C7H6FNO4 in C2/c; ML-r2SCAN and r2SCAN+rVV10; electronic permittivity: 2.7
β-Ga0.75Al1.25O3/β-Al1.25In0.25Ga0.5O3 on β-AlGaO3(010); an ML model of a dielectric-dependent hybrid + SOC (remark: this method failed a lab check); electron barrier from the first layer into the second: -0.7 eV
V(111)/AlN(10-10) stack; ML-r2SCAN+rVV10 with HSE06 band edges (remark: this method failed a lab check); electron barrier: 2.3 eV
R-3m CdCl2(0001) on Pnma PtSi(011); ML-r2SCAN+rVV10 (remark: this method failed a lab check); work of separation: 0.3 J/m²
TbAgSn in P63mc; ML-r²SCAN; energy of formation: -0.7 eV/atom
ScNi/3C-SiC(001) contact; ML-r2SCAN with HSE06 band edges (remark: this method failed a lab check); electron barrier: 0.4 eV
Lu4FeHgS8 in Fd-3m; ML-r2SCANh; estimated band gap: 1.0 eV
Bi(0001)–bixbyite-structured Y2O3(110) interface; ML-r2SCAN+rVV10 (remark: this method failed a lab check); work of separation: 0.5 J/m²
ZnHg2S3 in Imm2, S_Hg; ML-r2SCAN+rVV10 with HSE06 band edges (remark: further charges may be stable); transition level above valence band (+1/0): 0.5 eV
Li9MgAl2ZnCo15Ni2 (11-20) in P3m1; ML-r²SCAN; surface energy: 1.4 J/m2
Ce2NCl3 in Ibam, at 300 K; ML-r2SCAN+U+rVV10; isotopically pure lattice thermal conductivity: 1.5 W/(m K)
BL CdAlCl4; ML-r2SCAN+rVV10 (remark: this method failed a lab check); work of separation: 0.17 J/m²